Neural-network predictions for real and hypothetical materials (not simulated directly).

V12Zn6GaNi5Mo10Pd2 (P4mm) by ML-DFT (r2SCAN) => estimated E_g 0.00 eV
NiYC (P4/mmm) by ML-r²SCAN, quasi-harmonic to first order => r2SCAN-calculated average linear thermal expansivity at T = 300 K 7.0 ppm/K
SnMg₂Se₄ (I4̄2m) by ML-r²SCAN+rVV10 => valence-band hole effective mass 1.33 mₑ
InSi₄P₄ (R3̄m) by ML-DFT (r2SCAN) => formation energy -0.12 eV atom⁻¹
BaRaBe4Si4O14 (R-3) by ML-DFT (r2SCAN) => shear modulus μ 62 GPa
Ta₆Al₂Sb₂W₃ (P4mm) by ML-DFT (r2SCAN) => Drude plasma frequency 3.18 eV
Hf₅Se₃S₂O₅ (P2₁3), interstitial Se, defect formation energy minimized over growth conditions by ML-r²SCAN with HSE06 band edges (remark: further charges may be stable) => formation energy with the Fermi level at midgap 3.64 eV
ThZnSi₁₅Pd₁₆Rh₂ (P2/c) by ML-DFT (r2SCAN) => resistivity ρ at 300 K 40.6 uOhm cm
amorphous As68Y15Ti9Mg8 oxide by ML-DFT (r2SCAN) (remark: a learned potential made the glass) => estimated E_g including tail states 3.28 eV
Fe₂FrCl₇ (C2/m) by ML-r²SCAN+rVV10 => valence-band hole effective mass 6.3 mₑ
Ba4P2O (I4/mmm), K on Ba's site, in the growth that favours it most by ML-r²SCAN+rVV10 with HSE06 band edges (remark: further charges may be stable) => formation energy with the Fermi level at midgap 0.24 eV
VMg₃Rb₄F₁₂ (Im3̄m) by ML-r²SCAN+U => valence-band hole effective mass 40 mₑ